Within ML-hybrid DFT (HSE06), the (10-17) surface of CuTiO3 (space group R-3) (from the bulk band edges) is found to have an ionization potential (IP) of 7.59 eV.

Cs3GaSe3(1 0 1) (space group C2/m, monoclinic) (from the bulk band edges) was studied in ML-hybrid DFT (HSE06), where its ionization potential (IP) equals 4.20 eV.

LaLuO3(11-20) (space group P63cm, hexagonal) (from the bulk band edges) was studied in ML-hybrid DFT (HSE06), where its ionization potential (IP) equals 5.87 eV.

Within ML-hybrid DFT (HSE06), Y2Hf2O5S2(1 0 0) (space group I4/mmm, tetragonal) (from the bulk band edges) is found to have an ionization potential (IP) of 5.54 eV.